Calculated results with some random noise added

| compound | symmetry | system | method | result |
|---|---|---|---|---|
| α-Al2O3 | - | Ca on Al's site next to Cl on O's site | approximate HSE06 | binding energy of the neutral pair 8.25 eV |
| wurtzite AlN | - | Li_Al substitutional defect and O at a site normally held by N on neighbouring sites | approximate HSE06 | binding energy of the complex formed via Li_Al(-2) + O_N(+1) → Li_Al–O_N(-1) 2.25 eV |
| wurtzite GaN | - | Mn at a site normally held by Ga and Ca occupying one Ga site on neighbouring sites | approximate HSE06 | binding energy (positive if they attract) (between neutral defects) 0.99 eV |
| HfO2 | Pca21 | interstitial H in the first coordination shell of Ti at a site normally held by Hf | approximate HSE06 | binding energy evaluated at mid-gap 0.35 eV |